Machine-learning estimates, not calculations

Cu(001)/SrF2(110) stack by ML-predicted r²SCAN+rVV10 (remark: this method failed a lab check: a work of adhesion's change between two substrates) -> work of separation W_sep 0.4 J m⁻²
In(001) (I4/mmm) on top of PdCu3(111) (Pm-3m) by ML-predicted r²SCAN+rVV10 -> work of separation W_sep 2.3 J m⁻²
Cd(0001) (P6_3/mmc) on top of ZrO2(001) (P4_2/nmc) by ML-predicted r²SCAN+rVV10 (remark: this method failed a lab check: work of separation) -> work of separation W_sep 0.5 J m⁻²
TaAs(103) (I4_1md) on top of PtCoO2(01-12) (R-3m) by ML-predicted r²SCAN+rVV10 -> work of separation W_sep 1.6 J m⁻²